Task: estimate the ML-r²SCAN+rVV10 result for the (0 0 1) facet of intermetallic PaScTc2 (Immm, #71).
Answer: surface energy σ 2.07 J m-2

Task: estimate the ML-HSE06+SOC result for the In0.375Ga0.625As0.125Sb0.875/CdTe0.375S0.625 interface on GaSb(110) (remark: this method failed a lab check).
Answer: hole barrier from In0.375Ga0.625As0.125Sb0.875 into CdS0.625Te0.375 1.24 eV

Task: estimate the ML-r²SCAN with HSE06's shift result for amorphous Sn67Se18Ge12Al3 oxide (remark: a learned potential made the glass; this method failed a lab check).
Answer: estimated Tauc gap 2.72 eV

Task: estimate the ML-r²SCAN result for a Ni3Cd/a-SiO2 gate stack (remark: a learned potential made the glass; this method failed a lab check).
Answer: Φm,eff 3.96 eV